ML-r2SCAN meta-GGA gives the Vac(Al)^{0} defect in CaAlB14 in Fmmm (Al-rich) a formation energy of 0.67 eV.